Estimated by a model fitted to DFT

When the Sn_Hf-C_i associate in baddeleyite-type HfO2 is calculated with ML-HSE06, the binding energy for neutral defects (positive = bound) is 0.42 eV.